Estimates, from a fitted model

Columns: ML-estimated Debye temperature [kelvin]; ML-estimated volume per atom [Å³]; ML-estimated melting point T_m [K]; ML-estimated tensile modulus [GPa]
ErAl5Co: 500 17.0 1613 183
LaN3As4O12: 330 15.0 962 63
gold silver rhodium selenide Au0.05Ag0.95Rh2Se4: 170 20 1225 51
cesium potassium nickel selenide Cs0.0095K0.9405Ni1.86Se2: 210 21 1167 45.7
LuNiSi: 320 16.1 1851 180
SnH2C2O5: 270 12.1 594 30.0
AsFe2.96Zn0.04: 330 12.7 1249 136
intermetallic Gd0.39Ce0.61RhIn5: 220 23 1406 103
intermetallic Mo0.97Re0.03: 450 15.5 2808 328
intermetallic LiAlSn: 370 22 966 84
europium iron antimonide EuFeSb2: 220 24 1402 80
strontium yttrium magnesium telluride SrY2MgTe5: 210 32 1521 55
Ce3Ge13Rh4: 290 18.7 1359 129
strontium cobalt silicide SrCoSi3: 440 17.1 1391 147
Sr5Co4S11: 280 22 1432 71
yttrium gold nitride YAuN2: 300 14.6 1684 145
monoclinic barium gallium silver telluride BaGaAgTe3 (P21/m, monoclinic): 170 32 1140 41.5
intermetallic Pt5Sn2Ga: 220 16.5 1373 145
intermetallic Al3Pd: 430 15.8 1257 154
Ni6Mo6N: 480 12.4 1704 324
intermetallic HoCu4Ni: 320 14.1 1307 134
CrTeP: 290 20 1155 87
CdSb5Se: 180 30 791 42.2
YbP2Ru: 320 16.5 1794 158